# Predictions of a model fitted to DFT for known or invented materials

When triclinic BaYU3CoO12 in P-1 is calculated with ML-r2SCAN+U shifted to the HSE06 gap, the RI at 589 nm is 2.1.

We ran ML-r2SCAN meta-GGA on monoclinic intermetallic MgIr2In in C2/m and found that its bandgap calculated with spin–orbit coupling (SOC) is 0.0 eV.

We ran ML-r2SCAN meta-GGA on monoclinic ordered Rb0.5Na0.5Ge0.5Si2.5As3 in P2_1/m and found that its predicted smallest valence-to-conduction band separation at the same k-point is 1.5 eV.

When Mn2WSi in Fm-3m is calculated with ML-r2SCAN meta-GGA, the Poisson's ratio is 0.27.